Surrogate-model predictions

We ran estimated r²SCAN+rVV10 on orthorhombic Cu₃Al(100)/cubic YRh₂(110) and found that its interfacial work of separation is 3.17 J m⁻².

When orthorhombic NiGe(101)/rhombohedral Pt₂Te₃(0001) is calculated with estimated r²SCAN+rVV10, the interfacial work of separation is 1.29 J m⁻².

When P6/mmm TiB2(10-12) on F-43m CdS(110) is calculated with estimated r²SCAN+rVV10 (remark: this method failed a lab check: work of separation), the interfacial work of separation is 1.97 J m⁻².

When cubic LiZnP(110)/tetragonal AlGaAs₂(100) [zincblende (110)] is calculated with estimated r²SCAN+rVV10, the interfacial work of separation is 1.73 J m⁻².